{"compound": "amorphous Mg/Al-doped In₂O₃ (9 cation % Mg and 6 cation % Al)", "method": "ML-r²SCAN+rVV10", "remark": "a learned potential made the glass", "E-modulus [GPa]": 112}
{"compound": "amorphous germanium-tellurium-selenium (12 at.% Ge, 36 at.% Te and 52 at.% Se)", "method": "ML-r²SCAN+rVV10", "remark": "a learned potential made the glass", "E-modulus [GPa]": 16}
{"compound": "amorphous titanium-silicon-phosphorus-tellurium (29 at.% Ti, 19 at.% Si, 15 at.% P and 37 at.% Te)", "method": "ML-r²SCAN+rVV10", "remark": "a learned potential made the glass", "E-modulus [GPa]": 41}
{"compound": "amorphous Al64N36 oxynitride with 10% N", "method": "ML-r²SCAN+rVV10", "remark": "a learned potential made the glass", "E-modulus [GPa]": 141}
{"compound": "amorphous Si53N35P12 oxide", "method": "ML-r²SCAN+rVV10", "remark": "a learned potential made the glass", "E-modulus [GPa]": 61}
{"compound": "amorphous indium-germanium-selenium (19 at.% In, 40 at.% Ge and 41 at.% Se)", "method": "ML-r²SCAN+rVV10", "remark": "a learned potential made the glass", "E-modulus [GPa]": 41}
{"compound": "amorphous Zr77Co23", "method": "ML-r2SCAN meta-GGA", "remark": "a learned potential made the glass; the modulus is about 15% above a fully relaxed glass's", "E-modulus [GPa]": 70}
{"compound": "amorphous yttrium-carbon-nitrogen (54 at.% Y, 28 at.% C and 18 at.% N, 2.211 g/cc)", "method": "ML-r²SCAN+rVV10", "remark": "a learned potential made the glass", "E-modulus [GPa]": 86}